Machine-learning estimates, not calculations

ML-predicted hybrid DFT (HSE06) predicts that a Nb-for-Sn substitution adjacent to interstitial C in rutile tin(IV) oxide (remark: shallow levels aren't counted) has an E_c − ε(+/0) of 0.06 eV.

ML-estimated hybrid DFT (HSE06) predicts that a Se-for-N substitution adjacent to a Zr-for-Si substitution in beta-trisilicon tetranitride has a pair binding energy for neutral pair from neutral constituents (positive means attraction) of 1.58 eV.

ML-hybrid DFT (HSE06) gives Sc on Al's site next to Se on As's site in zinc-blende AlAs [F-43m] a pair binding energy for Sc(Al)[0] + Se(As)[+] ⇌ (Sc(Al)–Se(As))[+] (positive means attraction) of 0.22 eV.

ML-predicted hybrid DFT (HSE06) predicts that Moᵢ migration in anatase titanium(IV) oxide (q = +4) has a migration barrier of 1.57 eV.

ML-predicted hybrid DFT (HSE06) predicts that B on Ga's site next to B on Ga's site in wurtzite GaN [P63mc] (remark: shallow levels aren't counted) has an ε(+/0) − E_v of 0.6 eV.

ML-estimated hybrid DFT (HSE06) predicts that Ge on La's site next to interstitial N in hexagonal La2O3 [P-3m1] (remark: shallow levels aren't counted) has an ε(5+/4+) − E_v of 0.44 eV.

ML-predicted hybrid DFT (HSE06) gives interstitial Fe adjacent to interstitial vanadium in hafnium(IV) silicate [I4₁/amd, tetragonal] (remark: shallow levels aren't counted) an ε(6+/5+) − E_v of 0.9 eV.

ML-estimated hybrid DFT (HSE06) predicts that Asᵢ migration in 4H-carborundum (q = +1) has a migration barrier of 2.22 eV.

ML-predicted DFT (r2SCAN) predicts that Baᵢ migration in tetragonal tin(II) oxide (q = +2) has a migration barrier of 0.81 eV.

ML-hybrid DFT (HSE06) predicts that Mg on Si's site next to interstitial Fe in diamond cubic Si [Fd-3m] has a pair binding energy for neutral pair from neutral constituents (positive means attraction) of 1.76 eV.

ML-estimated hybrid DFT (HSE06) gives a B-for-Al substitution adjacent to an O vacancy in sapphire (aluminum(III) oxide) (remark: shallow levels aren't counted) an ε(+/0) − E_v of 4.42 eV.

estimated hybrid DFT (HSE06) predicts that a Hf-for-Ca substitution adjacent to a F vacancy in alpha-calcium difluoride has a pair binding energy for neutral pair from neutral constituents (positive means attraction) of 0.99 eV.

estimated hybrid DFT (HSE06) predicts that a Ti-for-Be substitution adjacent to a Be vacancy in α-beryllium monoxide has a pair binding energy for Fermi level at the conduction band minimum (positive means attraction) of -1.32 eV.

estimated hybrid DFT (HSE06) predicts that an Y vacancy adjacent to interstitial Be in cubic yttrium sesquioxide [Ia3̄, cubic] has a pair binding energy for V(Y)[+] + Beᵢ[2+] ⇌ (V(Y)–Beᵢ)[3+] (positive means attraction) of 0.75 eV.

ML-hybrid DFT (HSE06) gives a P-for-Zn substitution adjacent to a Sc-for-Zn substitution in zincite (zinc monoxide) a pair binding energy for Fermi level at the valence band maximum (positive means attraction) of -1.24 eV.

ML-estimated hybrid DFT (HSE06) predicts that a F-for-P substitution adjacent to a Mg-for-In substitution in ZB indium monophosphide has a pair binding energy for F(P)[0] + Mg(In)[-] ⇌ (F(P)–Mg(In))[-] (positive means attraction) of 0.69 eV.